Learned estimates of DFT results for possibly hypothetical materials

crystal; symmetry; method; F_vib(600 K) [meV/atom]
BaZn₄As₆; No. 15; ML-r2SCAN; -183